- Ni₃Se₂ (01-12) grown on BeSnAs₂ (101) [I-42d]: ML-r2SCAN+rVV10 (remark: this method failed a lab check) separation work 1.05 J/m^2
- Cr3W3B4 (Amm2): ML-r²SCAN rigidity modulus 220 GPa